crystal; symmetry; method; elastic constant C12 [GPa]
tetragonal CrCaWSe6; P4_2nm; ML-r²SCAN+U; 28